Estimates, from a fitted model

Table. ML-estimated C_11 [gigapascals].
BaCu₁.₃₉₅Ag₀.₄₆₅P₂ is 130
Tm₂Pd₂S₅ is 120
CoAs₈Ce₂ [No. 123] is 170
Nb0.42Mo0.58 is 380
Se₃Tc₂Br₁₄ is 15
Br₂Ge₂O₃ is 55
ZnPd₃O₄ is 270
YPSe₄ is 70
Rb₂LiInCl₆ [No. 225] is 37
CsHf3I13 is 21
EuCo2AsO6 is 200
V₀.₈₉Ti₀.₁₁ is 220
Hg₃SbSe₄Br is 44
Li₀.₆₆₅Na₀.₀₃₅CoO₂ is 250
gallium orthovanadate [No. 152] is 63
Gd0.95Ce0.05Br2.25I0.75 is 41
Pr4N is 90
Ti₃Si [No. 223] is 220
PrY₂In₃AgAu₆ is 130
CsTlF₂ is 41
Pt₅₄Br₂₃Al₂₃ is 150
Mn₀.₉₅₀₆Cu₀.₀₂₉₄Co₀.₀₁Ca₀.₀₁CO₃ is 220
Nb0.73Mo0.27 [Im-3m] is 290
K₂SBr₆ is 23